K2Pb(CO3)2 (R-3m); ML-G0W0 with spin-orbit coupling; predicted bandgap energy 5.66 eV
Fm-3m SrO(100) on I41/a SrWO4(001); ML-r2SCAN+rVV10 with HSE06 band edges; E_v(SrO) - E_v(SrWO4) 2.16 eV
monoclinic CdSr2O2Br2 (C2/m); ML-HSEsol; static k value 10.5
monoclinic Ni3FeGe4 (Pm); ML-r2SCAN, quasi-harmonic to first order; r²SCAN orientation-averaged coefficient of linear thermal expansion at room temperature 12.4 ppm/°C
Gd3Si5–4H-SiC(0001) interface; ML-DFT (r2SCAN); energy per unit interface area 1.73 J/m2
Na2Mo2O7 (Cmce), (001) surface; ML-DFT (r2SCAN); valence band maximum below the vacuum level 7.38 eV
ML α-In2Se3 (octahedral In down) supported on Cu(111); ML-r2SCAN+rVV10 with HSE06 band edges (remark: this method failed a lab check); n-type SBH -0.49 eV
Fr2BaW2O8 (R-3m); ML-hybrid DFT (HSE06); predicted bandgap energy 6.34 eV